Approximate values from a learned model for materials that may not exist

| Crystal | Space group | Case | Theory | Remark | Result |
|---|---|---|---|---|---|
| LaPdTaO6 | P-31c | - | ML-r2SCAN shifted to the HSE06 gap | - | direct optical absorption onset E_onset at 1 μm⁻¹ 3.53 eV |
| AuGaS2 | No. 166 | - | ML-r2SCAN+rVV10 | - | formation enthalpy with spin-orbit coupling -0.43 eV/atom |
| V3AlTi6Sc6Sb11 | No. 6 | - | ML-r2SCAN | - | R(633 nm) 46.3 % |
| hexagonal GaS (0001) covered by trigonal SiTe2 (0001) | - | - | ML-r2SCAN+rVV10 | - | smallest cross-interface atomic separation 3.73 Å |
| amorphous Ti0.7Si0.16W0.14O2.14 | - | - | ML-r2SCAN+rVV10 | a learned potential made the glass | average distance between bonded atoms 1.871 Å |
| CaGe2O5 | C2/c | - | ML-r2SCAN | - | estimated aV (lowest direct gap) -9.42 eV |
| Ni2CoMnBa2P4 | No. 119 | - | ML-r2SCAN | - | C13 51 GPa |
| ScHgCu3Se4 | No. 43 | - | ML-r2SCAN | - | K/G 3.07 |
| Sc10Te6Se4S5 | Cmm2 | - | ML-r2SCAN+rVV10 | - | effective mass of holes in the c direction 1.22 mₑ |
| PaSr2F8 | No. 139 | - | ML-r2SCAN+U shifted to the HSE06 gap | - | ideal solar cell efficiency η (thickness L = 0.5 μm, direct absorption) 0.1 % |
| BiAsSe3 | No. 62 | (211) face, from the bulk band edges | ML-r2SCAN+rVV10 | - | E_vac − E_CBM 4.70 eV |
| K4TeS | No. 123 | - | ML-r2SCAN+rVV10 shifted to the HSE06 gap | - | ideal solar cell efficiency η (thickness L = 0.5 μm, direct absorption) 2.8 % |